Au$_{2}$NiV [Pmmn, #59] was studied in ML-r²SCAN, where its intensity reflection coefficient at 550 nm equals 60 %.
MgV4Cu2Ru [P-31m] was studied in ML-r²SCAN, where its intensity reflection coefficient at 550 nm equals 59 %.
Within ML-r²SCAN, GaIr$_{2}$V [P4/mmm, #123] is found to have an intensity reflection coefficient at 550 nm of 56 %.
Within ML-r²SCAN, Ga$_{2}$La$_{7}$Y [I4/mmm, #139] is found to have an intensity reflection coefficient at 550 nm of 66 %.
Within ML-r²SCAN, cubic palladium diselenide is found to have an intensity reflection coefficient at 550 nm of 40 %.
Within ML-r²SCAN, Au$_{3}$Ba$_{2}$Sn$_{6}$ [I4mm, #107] is found to have an intensity reflection coefficient at 550 nm of 58 %.
As$_{5}$Sc$_{2}$Sn [Cmcm, #63] was studied in ML-r²SCAN, where its intensity reflection coefficient at 550 nm equals 54 %.
Within ML-r²SCAN, Ta4GaC2S [P-6m2] is found to have an intensity reflection coefficient at 550 nm of 51 %.
Cu$_{5}$La$_{2}$Zn$_{5}$ [Pmmm, #47] was studied in ML-r²SCAN, where its intensity reflection coefficient at 550 nm equals 60 %.
MnRh$_{2}$Zn$_{4}$ [Cmmm, #65] was studied in ML-r²SCAN, where its intensity reflection coefficient at 550 nm equals 54 %.
Au$_{2}$Ge$_{3}$Tb$_{3}$ [Cmcm, #63] was studied in ML-r²SCAN, where its intensity reflection coefficient at 550 nm equals 47 %.
Ba2Cu2P [C2/m] was studied in ML-r2SCAN+rVV10, where its intensity reflection coefficient at 550 nm equals 37 %.